orthorhombic Pb5Ga intermetallic (space group Cmmm, no. 65), (0 1 0) surface by ML-r2SCAN => γ_surf 0.3 J/m2
RbCaIrH6 (space group F-43m), at 300 K by ML-r2SCAN => lattice thermal conductivity κ_l in the absence of isotopic disorder 5 W/m-K
In(001) contact to single-layer phosphorene by ML-r2SCAN+rVV10 => unrelaxed work of adhesion 0.5 J/m2
rhombohedral Y6TeO12 (space group R-3, no. 148), C substitutional on O by ML-HSE06 (remark: further charges may be stable) => (0/-1) level relative to the valence band maximum 3.5 eV
monoclinic Rh6Pt3Sn intermetallic (space group P21/m, no. 11), Pt and Sn on each other's sites, charge: 0 by ML-r2SCAN => site-exchange energy for two neighboring atoms -0.2 eV
hexagonal Dy(10-10) on top of monoclinic Ga2O3(100) by ML-r2SCAN+rVV10 with HSE06 band edges (remark: this method failed a lab check; 4f levels left out) => Φ_Bn 0.0 eV
Na3Sm3Co3Cu2Te3O20 (space group P-1) by ML-r2SCAN+rVV10 (remark: 4f levels left out) => estimated band-gap energy 0.7 eV
orthorhombic GaTa2AsO9 (space group Fmmm, no. 69), neutral Ga vacancy defect, Ga-rich by ML-r2SCAN => defect formation enthalpy ΔH_f 9.2 eV